Estimates, from a fitted model

Columns: ML-estimated electron effective mass [m0]; ML-estimated energy of formation [eV/atom]; ML-estimated average volume per atom [Å³]; ML-estimated Debye temperature θ_D [kelvin]; ML-estimated highest optical phonon frequency [cm^-1]
EuSb4Ir2Se10 is 0.94 -0.55 24.5 176 230
Ba3SiBr10 is 0.60 -2.1 33.6 146 360
ScZn2InO5 is 0.327 -2.4 12.22 462 650
LiPrTe2 is 0.392 -1.5 29.9 199 220
AgIn5O8 is 0.228 -1.7 13.26 367 660
KCdSb is 0.093 -0.46 31.9 180 150